Estimated by a model fitted to DFT

ML-estimated r²SCAN+rVV10 gives the ZrSi₂(021)/RhTe(101̄0) interface an ideal work of separation of 1.83 J m⁻². ML-estimated r²SCAN+rVV10 predicts that the Ir₂P(111)/ZnV₂O₆(001) interface (remark: this method failed a lab check: work of separation) has an ideal work of separation of 1.04 J m⁻². ML-estimated r²SCAN+rVV10 gives the rhombohedral LaAlO₃(112̄0)/Ba₂ZnBi₂(011) interface an ideal work of separation of 1.07 J m⁻². ML-estimated r²SCAN+rVV10 gives P42/m PdS(101) on Fm-3m Mg2Ge(110) an ideal work of separation of 1.68 J m⁻². ML-estimated r²SCAN+rVV10 gives the MoP₂(010)/IrF₃(101̄1) interface (remark: this method failed a lab check: work of separation) an ideal work of separation of 1.73 J m⁻². ML-estimated r²SCAN+rVV10 gives the V(111)/Nb₂GaC(0001) interface an ideal work of separation of 4.6 J m⁻². ML-estimated r²SCAN+rVV10 gives the trigonal Si₃N₄(101̄0)/PbTe(110) interface an ideal work of separation of 1.27 J m⁻². ML-estimated r²SCAN+rVV10 predicts that Pnnm Ti2Se(100) on Im-3m W(100) has an ideal work of separation of 4.45 J m⁻². ML-estimated r²SCAN+rVV10 gives the LaNi₂(111)/hexagonal C(0001) interface an ideal work of separation of 1.08 J m⁻². ML-estimated r²SCAN+rVV10 predicts that F-43m YNiBi(100) on Fm-3m BaF2(110) has an ideal work of separation of 0.72 J m⁻². ML-estimated r²SCAN+rVV10 gives the FePd(001)/La₂O₂S(0001) interface (remark: this method failed a lab check: work of separation) an ideal work of separation of 1.42 J m⁻². ML-estimated r²SCAN+rVV10 gives the Mo(110)/NdZn(100) interface an ideal work of separation of 3.55 J m⁻². ML-estimated r²SCAN+rVV10 predicts that the CrB(021)/K₂SiF₆(111) interface (remark: this method failed a lab check: work of separation) has an ideal work of separation of 0.17 J m⁻². ML-estimated r²SCAN+rVV10 gives the ScVO₄(101)/RbLaSe₂(101̄4) interface an ideal work of separation of 0.73 J m⁻². ML-estimated r²SCAN+rVV10 gives Pd(001) bonded to Ti-terminated Ti₃SiC₂(0001) (remark: this method has passed no lab check, and failed one on pairs that react) an ideal work of separation of 5.82 J m⁻². ML-estimated r²SCAN+rVV10 predicts that Pm-3m MgAg(100) on P-3m1 HfS2(0001) (remark: this method failed a lab check: work of separation) has an ideal work of separation of 1.14 J m⁻². ML-estimated r²SCAN+rVV10 gives the TmTl(111)/Cu₃Au(100) interface an ideal work of separation of 2.6 J m⁻². ML-estimated r²SCAN+rVV10 predicts that the YIr₂(110)/Ti₅Al₂C₃(0001) interface has an ideal work of separation of 4.8 J m⁻². ML-estimated r²SCAN+rVV10 predicts that the ZrTe(101̄0)/RuAl(110) interface has an ideal work of separation of 1.64 J m⁻². ML-estimated r²SCAN+rVV10 gives the YSF(101̄0)/SrTiO₃(110) interface an ideal work of separation of 1.07 J m⁻². ML-estimated r²SCAN+rVV10 gives the In(101)/Mo₃B₂(100) interface an ideal work of separation of 3.04 J m⁻². ML-estimated r²SCAN+rVV10 gives Fm-3m Ag(110) on F-43m YNiSb(100) (remark: this method failed a lab check: work of separation) an ideal work of separation of 1.7 J m⁻². ML-estimated r²SCAN+rVV10 gives the TiO(001)/Yb(111) interface an ideal work of separation of 2 J m⁻². ML-estimated r²SCAN+rVV10 predicts that P-3m1 MgO2H2(0001) on Fm-3m ZrO2(111) has an ideal work of separation of 0.47 J m⁻².